Values estimated by a neural network for materials that may not exist:

As1 Cs1 S2 Y2(01-14) surface (P-3m1, #164), from the bulk band edges by ML-HSE06 hybrid DFT -> ionisation energy 3.97 eV
junction between Sr0.5Ba0.5TiO3 and SrTi0.75Zr0.25O3 on SrTiO3(001) by an ML model of a dielectric-dependent hybrid + SOC (remark: this method failed a lab check) -> conduction band lineup (SrZr0.25Ti0.75O3 measured from Ba0.5Sr0.5TiO3) 0.06 eV